Estimates, from a fitted model

For each compound: ML-estimated band gap E_g [eV]; ML-estimated highest zone-center phonon frequency [cm⁻¹]; ML-estimated volume per atom [Å³]; ML-estimated Debye temperature [K]
InPS3.84O0.16 = 3.3 640 24.0 230
TbRuO3 = 0.69 640 11.59 420
GdCuO2 = 3.6 670 16.08 300
Y1.4Bi0.6S3 = 1.5 350 23.2 270
Rb2PtBr6 = 1.8 240 31.6 120
Pr2NdP3H6O12 = 6.6 2200 11.77 380
KI0.3H0.7 = 4.5 750 27.8 220
H8C2SeO2I2N4 = 3.4 3400 13.86 190
NaNi4O6Pb2 = 1.9 660 13.10 300
BaCu0.4Ag1.6GeSe4 = 1.7 290 26.2 180
ReBr3 (rhenium tribromide) = 1.8 290 29.8 120
LiSm2Ag3Se5 = 1.6 260 23.5 210
Cs1.5Li0.5ZrBr6 = 3.5 270 33.8 140
Sr3AsN (C2/m) = 1.2 340 26.0 300
NdSe2 (neodymium diselenide) = 1.0 210 24.4 250
Zn2SO = 3.0 490 15.62 370
YbScO3 = 4.3 660 12.00 500
YCuSe2 = 1.8 220 23.3 230
Ba0.81Sr1.19ZnWO6 = 3.6 850 12.90 360
Nb2SBr2 = 0.8 430 22.4 200
Ca3GaP3 = 1.4 360 23.2 380
GaAs0.99N0.01 = 1.3 320 22.5 340
YbS1.6Se0.4 = 1.5 330 21.0 240
Cl7Cs3Pd2 = 1.9 350 34.1 130